1. TaC$_4$O$_2$N$_2$H$_{10}$Cl$_2$ (P-1): ML-r2SCAN+rVV10 shifted to the HSE06 gap direct-transition absorption onset at α = 1 × 10⁴ cm⁻¹ 3.4 eV
2. IrSe$_2$F (P3m1): ML-r2SCAN+rVV10 shifted to the HSE06 gap direct-transition absorption onset at α = 1 × 10⁴ cm⁻¹ 2.4 eV
3. CuNi$_2$SbO$_6$ (R3): ML-r2SCAN+U shifted to the HSE06 gap direct-transition absorption onset at α = 1 × 10⁴ cm⁻¹ 1.7 eV
4. MgCd4In2Te3Se7 (P21/c): ML-r2SCAN+rVV10 shifted to the HSE06 gap direct-transition absorption onset at α = 1 × 10⁴ cm⁻¹ 1.8 eV
5. In$_3$AlSb$_4$ (P-43m): ML-r2SCAN+rVV10 shifted to the HSE06 gap direct-transition absorption onset at α = 1 × 10⁴ cm⁻¹ 0.9 eV
6. C$_7$H$_7$MnN$_7$O (Cc): ML-r2SCAN+rVV10 shifted to the HSE06 gap direct-transition absorption onset at α = 1 × 10⁴ cm⁻¹ 3.6 eV
7. Cs$_2$RbZn$_2$NiF$_9$ (Pm-3m): ML-r2SCAN+U shifted to the HSE06 gap direct-transition absorption onset at α = 1 × 10⁴ cm⁻¹ 6.6 eV
8. N22Cl10Br2F4 (P-1): ML-r2SCAN+rVV10 shifted to the HSE06 gap direct-transition absorption onset at α = 1 × 10⁴ cm⁻¹ 1.6 eV
9. Fr$_3$RbTe$_2$O$_8$ (P-3m1): ML-r2SCAN shifted to the HSE06 gap direct-transition absorption onset at α = 1 × 10⁴ cm⁻¹ 5.1 eV
10. double perovskite tricalcium tungstate: ML-r2SCAN+rVV10 shifted to the HSE06 gap direct-transition absorption onset at α = 1 × 10⁴ cm⁻¹ 4.9 eV
11. Sr$_2$HfNi$_2$Br$_2$O$_{12}$ (P6$_3$mc): ML-r2SCAN+U+rVV10 shifted to the HSE06 gap direct-transition absorption onset at α = 1 × 10⁴ cm⁻¹ 3.8 eV
12. MgGa$_2$HfO$_6$ (C2/c): ML-r2SCAN shifted to the HSE06 gap direct-transition absorption onset at α = 1 × 10⁴ cm⁻¹ 5.0 eV